Surrogate-model predictions

Calculations on P42/mnm CrO2(100) on P42/mnm NiF2(101) with ML-estimated r2SCAN+rVV10 (remark: this method failed a lab check: work of separation) yield a work of separation W_sep of 1.5 J m-2.
Calculations on NbAs2(001) on a La2O2Te(101) substrate with ML-estimated r2SCAN+rVV10 (remark: this method failed a lab check: work of separation) yield a work of separation W_sep of 0.86 J m-2.
With ML-estimated r2SCAN+rVV10, we obtain for Ti5Si4(001) on an YPd3(100) substrate a work of separation W_sep of 4.14 J m-2.
With ML-estimated r2SCAN+rVV10, we obtain for R3m NiS(11-20) on R-3m Ti5Al2C3(0001) a work of separation W_sep of 4.27 J m-2.
With ML-estimated r2SCAN+rVV10, we obtain for Ni(100) on a NaErS2(10-14) substrate (remark: this method failed a lab check: work of separation) a work of separation W_sep of 1.72 J m-2.
Calculations on CoPt(001) on an AgCl(100) substrate with ML-estimated r2SCAN+rVV10 (remark: this method failed a lab check: work of separation) yield a work of separation W_sep of 1.34 J m-2.
Calculations on BaF2(110) on a Ba2BiSbO6(11-20) substrate with ML-estimated r2SCAN+rVV10 yield a work of separation W_sep of 0.62 J m-2.
With ML-estimated r2SCAN+rVV10, we obtain for I4/mmm Gd2BiO2(101) on C2/m NbTe2(10-1) a work of separation W_sep of 0.57 J m-2.
With ML-estimated r2SCAN+rVV10, we obtain for Ac(100) on a ZrSe3(001) substrate (remark: this method failed a lab check: work of separation) a work of separation W_sep of 1.9 J m-2.
With ML-estimated r2SCAN+rVV10, we obtain for Ti2O(10-10) on a PbZrO3(011) substrate (remark: this method failed a lab check: work of separation) a work of separation W_sep of 3.2 J m-2.
Calculations on YMg(100) on an YNiSb(110) substrate with ML-estimated r2SCAN+rVV10 (remark: this method failed a lab check: work of separation) yield a work of separation W_sep of 2.22 J m-2.
With ML-estimated r2SCAN+rVV10, we obtain for Fm-3m ScS(100) on C2/m TaSb2(10-1) a work of separation W_sep of 1.1 J m-2.
With ML-estimated r2SCAN+rVV10, we obtain for Re(0001) on Sr-ended SrHfO3(010) (orthorhombic perovskite structure) (remark: this method failed a lab check: a work of adhesion's change between two substrates) a work of separation W_sep of 0.98 J m-2.
With ML-estimated r2SCAN+rVV10, we obtain for HfSiO4(100) on a rhombohedral GeTe(11-20) substrate a work of separation W_sep of 0.66 J m-2.
With ML-estimated r2SCAN+rVV10, we obtain for Pt(100) on a PdTe2(0001) substrate a work of separation W_sep of 2.58 J m-2.
With ML-estimated r2SCAN+rVV10, we obtain for AuSn(0001) on a Ti6O(0001) substrate a work of separation W_sep of 3.43 J m-2.
With ML-estimated r2SCAN+rVV10, we obtain for SrTe(100) on a BaZrN2(001) substrate a work of separation W_sep of 0.43 J m-2.
With ML-estimated r2SCAN+rVV10, we obtain for molybdenum disilicide-type MoSi2(101) covered by Cu3Au(111) (remark: this method has passed no lab check, and failed one on pairs that react) a work of separation W_sep of 3.15 J m-2.
With ML-estimated r2SCAN+rVV10, we obtain for TiN(100) on a PbSe(100) substrate (remark: this method failed a lab check: work of separation) a work of separation W_sep of 0.85 J m-2.
With ML-estimated r2SCAN+rVV10, we obtain for rutile-type SnO2(110) covered by Nb(110) (remark: this method failed a lab check: a work of adhesion's change between two substrates) a work of separation W_sep of 3.01 J m-2.
Calculations on Te2O5(100) on an InSe(0001) [P-6m2] substrate with ML-estimated r2SCAN+rVV10 yield a work of separation W_sep of 0.31 J m-2.
With ML-estimated r2SCAN+rVV10, we obtain for GaTe(20-1) on a CaSnF6(01-12) substrate a work of separation W_sep of 0.19 J m-2.
With ML-estimated r2SCAN+rVV10, we obtain for VNi3(001) on a NiTe2(0001) substrate a work of separation W_sep of 2.4 J m-2.
Calculations on V3S(100) on a NbAu2(10-11) substrate with ML-estimated r2SCAN+rVV10 yield a work of separation W_sep of 3.45 J m-2.